| Compound | Space group | Theory | Result |
|---|---|---|---|
| V5Sb30Ir2Pd3 | C2/m | ML-r²SCAN | N(E_F) 0.264 per eV per atom |
| WMoNi4 | Pmmm | ML-r²SCAN | unsigned degree of spin polarisation at E_F 4.3 % |